Machine-learning estimates for materials that may not exist (not calculations):

## Hf$_3$CaBi$_2$P$_2$ [Pmmn, No. 59]
ML-DFT-r2SCAN results
bulk over shear modulus: 1.75

## V3BNS [P-3m1]
ML-DFT-r2SCAN results
interband ε2 (0.75 eV): 53

## Na$_2$Mn$_3$BeF$_{12}$ [P$\bar{3}$, No. 147]
ML-DFT-HSE06 results
reflectance below the gap: 0.0387

## YPSe$_4$ [R3c, No. 161]
ML-r2SCAN+rVV10 shifted to the HSE06 gap results
refractive index at long wavelengths: 2.47

## Eu2AuIn7 [P4mm]
ML-DFT-r2SCAN results
lowest plasmon: 11.3 eV

## CsCaTlSnI$_6$ [P$\bar{1}$, No. 2]
ML-r2SCAN+rVV10 results
electron mass (along c): 0.93 m_e

## Sr2ScIn7 [P4mm]
ML-DFT-r2SCAN results
daylight through a 10 nm film: 17.8 %

## YbCrO$_4$F [P2$_1$/m, No. 11]
ML-DFT-r2SCAN results
vibrational free energy (50 K): 69.8 meV/atom

## Sc$_2$AuY [P4/mmm, No. 123]
ML-DFT-r2SCAN results
estimated band gap with spin-orbit coupling: 0.00 eV

## chalcopyrite MgSnP$_2$, P interstitial (P$_\text{i}$)
ML-r2SCAN with HSE06 band edges results
remark: further charges may be stable
transition level below conduction band (+1/0): 1.18 eV

## BaSO$_4$(001) (baryte structure) with a Cr(110) overlayer
ML-r2SCAN+rVV10 results
remark: this method failed a lab check
work of adhesion (at most twice the metal's surface energy): 0.71 J/m²

## La$_2$Lu$_4$Ga$_3$N$_9$ [C2/c, No. 15]
ML-DFT-r2SCAN results
estimated least direct gap: 1.85 eV

## O$_2$Au$_4$AgAs$_3$ [P$\bar{4}$m2, No. 115]
ML-DFT-r2SCAN results
permittivity at 633 nm (ε2): 11.3

## BaPtAg [P$\bar{6}$m2, No. 187]
ML-DFT-r2SCAN results
absorption of a small sphere in water (700 to 1350 nm): 8.22 μm²/μm³

## YBO3 [Pnma], at 300 K
ML-DFT-r2SCAN results
frequency below which heat is carried (50%): 80.7 cm-1

## Na$_4$Mg$_3$Si$_3$Ag$_2$O$_{12}$ [P2$_1$/c, No. 14]
ML-r2SCAN+rVV10 results
Debye temperature of the mean phonon frequency: 755 K

## SrAl$_2$Se$_4$ [I422, No. 97]
ML-DFT-r2SCAN results
r2SCAN gap without the coupling: 3.55 eV

## Sc$_6$Nb$_2$C$_7$ [C2, No. 5]
ML-DFT-r2SCAN results
unscreened plasma energy of free electrons: 2.10 eV

## BaGa2Te4 [Cccm], (011) surface
ML-r2SCAN+rVV10 results
estimated gap at face: 0.78 eV

## Si13H12BrN3O4 [Cc]
ML-r2SCAN with spin–orbit coupling results
valence spin splitting: 0.13 meV

## Be$_2$AgAs$_3$Pd$_7$ [Cm, No. 8]
ML-DFT-r2SCAN results
states at Fermi level: 0.341 per eV per atom

## Li6Si2TeSe3 [C2/m]
ML-DFT-r2SCAN results
minimum lattice thermal conductivity: 0.725 W/(m K)

## Cu$_2$Pd$_3$In$_4$ [Ama2, No. 40]
ML-DFT-r2SCAN results
cohesive energy: 3.67 eV/atom

## YMo6Sn6 [Immm]
ML-DFT-r2SCAN results
resistivity times mean free path along worst axis: 41.1 ×10⁻¹⁶ Ω m²